Estimates for ideal, clean interfaces

With ML-estimated r2SCAN+rVV10, we obtain for the BaMg2As2(0001)/hexagonal CdSe(0001)B interface a work of separation W_sep of 1.03 J/m2. With ML-estimated r2SCAN+rVV10, we obtain for the ZrSi(111)/LiTaO3(11-20) interface (remark: this method failed a lab check: work of separation) a work of separation W_sep of 1.42 J/m2. With ML-estimated r2SCAN+rVV10, we obtain for the Pd2B(110)/SrTe(100) interface (remark: this method failed a lab check: work of separation) a work of separation W_sep of 1.15 J/m2. With ML-estimated r2SCAN+rVV10, we obtain for the Cd(10-10)/Ti3O(10-10) interface a work of separation W_sep of 2.44 J/m2.